Estimated by a model fitted to DFT

{"formula": "HfO2", "sg": "Pca21", "case": "substitutional C on the O sublattice paired with Sn replacing a Hf atom", "xc": "surrogate HSE06", "remark": "shallow levels aren't counted", "+4/+2 charge-state transition energy above the VBM [eV]": 2.78}